These calculated values have been blurred a little, so none is exact

compound  symmetry  system  method  remark  result
hexagonal GaN  -  manganese–arsenic complex (Mn_Ga–As_N)  approximate HSE06  -  charge-state transition level (+2/+1) referenced to the VBM 0.58 eV
B4 ZnO  -  copper–aluminum complex (Cu_Zn–Al_Zn)  approximate HSE06  -  binding energy (energy cost of separating the pair) for (Al_Zn–Cu_Zn)^• from Al_Zn^• + Cu_Zn^× -0.18 eV
tetragonal SrTiO3  -  migration of the cobalt interstitial, charge state +2, unpaired electrons: 1  approximate r²SCAN  The search reached its limit of time before it had tried every likely hop, so a lower path is likelier than usual; If the spin changes on the way, to 3 unpaired electrons, the barrier in r2SCAN could be as low as 1.56 eV; If the spin changes on the way, to 3 unpaired electrons, the barrier in HSE06 could be as low as 1.48 eV  E_mig for 3D diffusion 1.6 eV
zinc-blende BN  -  migration of the oxygen interstitial, charge state 0  approximate r²SCAN  -  E_mig for 3D diffusion 1.97 eV
baddeleyite-type HfO2  -  oxygen–niobium complex (O_i–Nb_Hf)  approximate HSE06  -  binding energy (energy cost of separating the pair) for Fermi level at the host's own trapped hole's level -1.27 eV
corundum Al2O3  -  migration of the arsenic interstitial, charge state -1  approximate HSE06  -  E_mig for 3D diffusion 0.85 eV
ordered Hf0.5Zr0.5O2  Pc, no. 7  nitrogen–aluminum complex (N_O–Al_Hf), ordered arrangement of the alloy atoms  approximate HSE06  the host may rearrange around Al_Hf–N_O(+6); Al_Hf–N_O(+6) may not be converged; Al_Hf–N_O(+4) has rearranged away from the named sites  charge-state transition level (+6/+4) referenced to the VBM 1.23 eV
cubic Y2O3  Ia-3  Si on Y's site next to Si on Y's site  approximate HSE06  the host may rearrange around Si_Y–Si_Y(0)  binding energy (energy cost of separating the pair) for (Si_Y–Si_Y)^× from Si_Y′ + Si_Y^• 1.17 eV
4H-SiC  -  carbon–carbon complex (C_i–C_Si)  approximate HSE06  -  charge-state transition level (+2/+1) under the CBM 2.3 eV
wurtzite AlN  -  hafnium–carbon complex (Hf_Al–C_N)  approximate HSE06  -  binding energy (energy cost of separating the pair) for (C_N–Hf_Al)^••• from C_N^• + Hf_Al^• + h⁺ -0.26 eV
monoclinic ZrO2  -  vacancy–fluorine complex (V_O–F_O)  approximate HSE06  -  charge-state transition level (0/-1) referenced to the VBM 4.53 eV
diamond (C)  -  germanium–germanium complex (Ge_C–Ge_C)  approximate HSE06  -  binding energy (energy cost of separating the pair) for (Ge_C–Ge_C)^• from Ge_C^× + Ge_C^× + h⁺ -2.19 eV
wurtzite BeO  P63mc, no. 186  oxygen divacancy (V_O–V_O)  approximate HSE06  -  binding energy (energy cost of separating the pair) for (V_O–V_O)^× from V_O^× + V_O^× -0.06 eV
diamond-cubic Si  -  migration of the calcium interstitial, charge state +2  approximate HSE06  -  E_mig for 3D diffusion 1.14 eV
hexagonal La2O3  -  migration of the manganese interstitial, charge state +2, unpaired electrons: 5  approximate HSE06  The lowest form's or the saddle's largest moves, in the smaller cell and then in HSE06, add up to over 0.8 Å, so HSE06's value is less sure  ΔEm for migration in the (0 0 1) plane 0.54 eV
monoclinic Ga2O3  -  sulfur–chlorine complex (S_O–Cl_O)  approximate HSE06  Cl_O–S_O(+5) may not be converged  charge-state transition level (+5/+3) referenced to the VBM 1.08 eV